Machine-learning estimates for known or invented materials.

Calculations on KNa4Gd6SiF27 (I-4) with ML-DFT (r2SCAN) yield a hole mass of 29.3 m0.
With ML-r2SCAN+rVV10, we obtain for monolayer WSSe (S side down) on Cu(110) an unrelaxed work of adhesion of 1.00 J m⁻².
Calculations on the (0001) surface of Ca5Nb4O15 (P-3m1) with ML-DFT (r2SCAN) yield a specific surface energy of 0.81 J m⁻².
Calculations on amorphous W–Ti–O (17.6 at.% W, 9.9 at.% Ti and 72.5 at.% O) with ML-DFT (r2SCAN) (remark: a learned potential made the glass) yield a total dielectric constant (electronic + ionic) of 14.8.